Neural-network predictions (not calculations).

Crystal	Symmetry	System	Method	Remark	Result
(103)-oriented orthorhombic Lu₄O₂Sc₂Se₇ surface	Immm, no. 71	from the bulk band edges	ML-HSE06 hybrid DFT	-	valence band maximum below the vacuum level 5.82 eV
LaGa₀.₂₅Sc₀.₇₅O₃/NaSbO₃ heterojunction, coherently strained to (001)-oriented Ba₀.₅Ca₀.₅SnO₃	-	-	an ML model of a dielectric-dependent hybrid + SOC	this method failed a lab check	valence band offset (LaGa₀.₂₅Sc₀.₇₅O₃ relative to NaSbO₃) 0.49 eV
(102)-oriented tetragonal Ga₂S₂Se₂Zn surface	P4̄2m, no. 111	-	ML-r²SCAN+rVV10	-	surface energy 0.68 J/m²
triclinic Cd₇GeS₈Te₈Zn₈	P1, no. 1	-	ML-G0W0 with spin-orbit coupling	-	estimated Eg 1.48 eV
trigonal Ba₂BeO₅Sr₂	P3̄m1, no. 164	at a temperature of 300 K	ML-r2SCAN meta-GGA	-	lattice thermal conductivity κ_pure of isotopically pure material 2.72 W m-1 K-1
tetragonal CaK₂O₄Sn	I4̄, no. 82	-	ML-r2SCAN meta-GGA	-	E_f -2.08 eV atom⁻¹
lithium in silver at 800 K	-	-	ML-r2SCAN meta-GGA	-	free energy change per solute atom on segregation from the bulk to grain boundaries -0.09 eV
orthorhombic AlIr₂	Cmcm, no. 63	-	ML-r2SCAN meta-GGA	-	ωp 4.55 eV
(100)-oriented cubic C₁₀Cr₈GaHfTa₁₁ surface	F4̄3m, no. 216	-	ML-r2SCAN meta-GGA	-	work function 3.99 eV
monoclinic stannic selenite	P2₁/c, no. 14	N_{O} center	ML-r²SCAN with HSE06 band edges	further charges may be stable	acceptor ionization energy (0/1-) 2.30 eV
orthorhombic AgO₄ScV	Cmcm, no. 63	-	ML-r2SCAN meta-GGA	-	E_f -2.52 eV atom⁻¹
rhombohedral AgMgY₄Zn₂	R3̄m, no. 166	-	ML-r2SCAN meta-GGA	-	E_f -0.29 eV atom⁻¹